{"formula": "PrB6 (111) (Pm-3m)/SiO2 (110) (I-42d) stack", "xc": "ML-r²SCAN+rVV10 with HSE06 band edges", "remark": "this method failed a lab check; 4f levels left out", "electron barrier [eV]": 3.02}
{"formula": "Mo3B2 (100) (P4/mbm)/MgF2 (110) (P4_2/mnm) stack", "xc": "ML-r²SCAN+rVV10 with HSE06 band edges", "remark": "this method failed a lab check", "electron barrier [eV]": 2.44}